An isolated Ba solute atom in face-centered cubic palladium was studied in ML-r2SCAN, where its heat of solution with respect to the pure elemental solute equals 0.56 eV. Ca4LaZnIr [I4/mmm] was studied in ML-r²SCAN+rVV10, where its formation energy per atom equals -0.25 eV/atom. Sc3AlRh3Au9 [C2/m] was studied in ML-HSE06, where its predicted band gap equals 0.00 eV. non-crystalline Se-Te-Ti (32 at.% Te and 24 at.% Ti, balance Se) was studied in ML-r²SCAN+rVV10 (remark: a learned potential made the glass), where its Young's modulus equals 27.0 GPa. Within ML-r²SCAN and HSE06, LaV2Cu4O8 [P-1] is found to have a low-frequency dielectric constant of 17.4. ScCo4Te5Au3O6 [P21/m] was studied in ML-r²SCAN+rVV10, where its bulk modulus B0 equals 72 GPa. The (10-11) surface of ZrCuAg [P-6m2] was studied in ML-r2SCAN, where its adsorption energy E_ads of F at the r2SCAN level equals -2.30 eV. Within ML-r²SCAN, quasi-harmonic to first order, Hf6ZrB6 [Pnnm] is found to have a r2SCAN-calculated average linear thermal expansivity at room temperature of 6.1 ppm/K. Within ML-r2SCAN, SrLaPt2 [P21/m] is found to have a formation energy per atom of -1.11 eV/atom. Within ML-r²SCAN+rVV10 with HSE06 band edges, Pb (111) on rock salt-type KCl (001) is found to have an n-type Schottky barrier height of 2.89 eV. Within ML-r²SCAN+rVV10, Mo2SiO7 [P4/mbm] is found to have a formation energy per atom of -2.27 eV/atom. β-Al1.5Ga0.5O3/β-Ga2O3 on β-AlIn0.25Ga0.75O3(−201) was studied in an ML model of a dielectric-dependent hybrid + spin-orbit coupling (remark: this method failed a lab check), where its Ec(β-Ga2O3) - Ec(β-Al1.5Ga0.5O3) equals -1.23 eV. Y2PaRu2 [C2/c] was studied in ML-r2SCAN, where its room-temperature resistivity equals 173 micro-ohm cm. Within ML-r²SCAN+rVV10, the VSe homobilayer (remark: this method failed a lab check) is found to have an interlayer separation energy of 0.378 J/m2. Within ML-r2SCAN, non-crystalline SiSrMgON (24 at.% Si, 14.1 at.% Sr, 4.7 at.% Mg, 37.7 at.% O and 19.4 at.% N) (remark: a learned potential made the glass) is found to have a formation energy of -2.41 eV/atom. Rb2Ba7Y4F28 [C2/c] was studied in ML-r2SCAN (remark: without LO-TO splitting), where its top zone-centre optical mode equals 431 cm^-1.